Properties predicted by machine learning for materials that may not exist

TiO2(101) (I41/amd) on Rb2TeCl6(110); ML-r2SCAN+rVV10 with HSE06 band edges; Ev(film) - Ev(substrate) -1.1 eV
Fm-3m PrN(100) on Pm-3m BaSnO3(110); ML-r2SCAN+rVV10 with HSE06 band edges (remark: 4f levels left out); Ev(film) - Ev(substrate) 2.8 eV
AlInP2(100) [zincblende (110)] on Cu3NbSe4(110); ML-r2SCAN+rVV10 with HSE06 band edges; Ev(film) - Ev(substrate) 0.0 eV
FeP2(101) on Sr4As2O(001); ML-r2SCAN+rVV10 with HSE06 band edges; Ev(film) - Ev(substrate) 0.1 eV
InGa3N4(010) [wurtzite (11-20)] on AlInP2(100) [zincblende (110)]; ML-r2SCAN+rVV10 with HSE06 band edges; Ev(film) - Ev(substrate) -0.8 eV
Cmce Bi2TeO6(110) on Fd-3m Si(100); ML-r2SCAN+rVV10 with HSE06 band edges; Ev(film) - Ev(substrate) -2.1 eV
SrAl4O7(100) on Sb2Se3(101), lattice match 3; ML-r2SCAN+rVV10 with HSE06 band edges; Ev(film) - Ev(substrate) -1.7 eV
Cu2SiSe3(010) on Ca4As2O(001); ML-r2SCAN+rVV10 with HSE06 band edges; Ev(film) - Ev(substrate) -0.1 eV
TiCoSb(100) on CuGaS2(101); ML-r2SCAN+rVV10 with HSE06 band edges; Ev(film) - Ev(substrate) 0.3 eV
I-43m Ca4Al6O13(100) on Fm-3m NaCl(100); ML-r2SCAN+rVV10 with HSE06 band edges; Ev(film) - Ev(substrate) 0.4 eV
R-3m KHoS2(0001) on R-3m YOF(0001); ML-r2SCAN+rVV10 with HSE06 band edges (remark: 4f levels left out); Ev(film) - Ev(substrate) 5.0 eV
MgBr2(0001) on ZnO(10-10); ML-r2SCAN+rVV10 with HSE06 band edges; Ev(film) - Ev(substrate) -1.3 eV
BaCu2O2(112) on Ta2O5(100); ML-r2SCAN+rVV10 with HSE06 band edges; Ev(film) - Ev(substrate) 2.3 eV
zinc-blende BN(110) on Si(111); ML-r2SCAN+rVV10 with HSE06 band edges; Ev(film) - Ev(substrate) -2.7 eV
BaSi2O5(100) on YNbO4(010); ML-r2SCAN+rVV10 with HSE06 band edges; Ev(film) - Ev(substrate) 1.0 eV
Ca3BiN(110) on Ge(100), lattice match 4; ML-r2SCAN+rVV10 with HSE06 band edges; Ev(film) - Ev(substrate) -0.1 eV
AgCoO2(0001) on ZnSe(110); ML-r2SCAN+rVV10 with HSE06 band edges; Ev(film) - Ev(substrate) 0.4 eV
Amm2 KNbO3(100) on P-4m2 AlInAs2(001) [zincblende (100)]; ML-r2SCAN+rVV10 with HSE06 band edges; Ev(film) - Ev(substrate) -3.1 eV
P63mc CdS(10-10) on P63/mmc GaS(0001); ML-r2SCAN+rVV10 with HSE06 band edges; Ev(film) - Ev(substrate) -0.2 eV
Fe2O3(01-12) on tetragonal BaTiO3(110); ML-r2SCAN+rVV10 with HSE06 band edges; Ev(film) - Ev(substrate) 0.8 eV
BiCuS2(001) on CaAgAs(10-10); ML-r2SCAN+rVV10 with HSE06 band edges; Ev(film) - Ev(substrate) -1.5 eV
SnSe(100) (Pnma) on LaGaO3(100); ML-r2SCAN+rVV10 with HSE06 band edges; Ev(film) - Ev(substrate) 3.3 eV
FeSi2(110) on Sb2S3(101); ML-r2SCAN+rVV10 with HSE06 band edges; Ev(film) - Ev(substrate) 0.6 eV
MnF2(110) on BaSnO3(110); ML-r2SCAN+rVV10 with HSE06 band edges; Ev(film) - Ev(substrate) 0.7 eV
CaSc2O4(001) on Ba2TiSi2O8(100); ML-r2SCAN+rVV10 with HSE06 band edges; Ev(film) - Ev(substrate) 1.3 eV
CaF2(110) on cubic GeTe(110); ML-r2SCAN+rVV10 with HSE06 band edges; Ev(film) - Ev(substrate) -5.3 eV
SnO(001) on RbI(100); ML-r2SCAN+rVV10 with HSE06 band edges; Ev(film) - Ev(substrate) 1.8 eV
PbSe(100) on Cu2ZnSnS4(100); ML-r2SCAN+rVV10 with HSE06 band edges; Ev(film) - Ev(substrate) 1.1 eV
Fm-3m NaCl(110) on I4/mmm Ba2ZnN2(110); ML-r2SCAN+rVV10 with HSE06 band edges; Ev(film) - Ev(substrate) -3.7 eV
hexagonal MoS2(0001) on SrTiO3(110); ML-r2SCAN+rVV10 with HSE06 band edges; Ev(film) - Ev(substrate) 1.5 eV
AgLaOS(001) on YCuS2(100), lattice match 2; ML-r2SCAN+rVV10 with HSE06 band edges; Ev(film) - Ev(substrate) 0.8 eV
R-3m Sb2Te3(0001) on Aem2 Bi2TeO5(100); ML-r2SCAN+rVV10 with HSE06 band edges; Ev(film) - Ev(substrate) 1.4 eV